Estimated by a model fitted to DFT

{"formula": "HfO2", "sg": "Pca21", "case": "interstitial S in charge state 0, polar orthorhombic", "xc": "ML-predicted r2SCAN", "migration barrier [eV]": 0.86}
{"formula": "alpha-quartz SiO2", "sg": "P3221", "case": "Zn on the Si sublattice next to P substituting for Si", "xc": "ML-estimated HSE06", "binding energy when E_F lies at mid-gap [eV]": 2.47}